Learned estimates of DFT results for materials that may not exist (not calculations):

ML-HSE06 gives K2Pb2Co2O7 [P-3] a sub-bandgap reflectance of 0.102.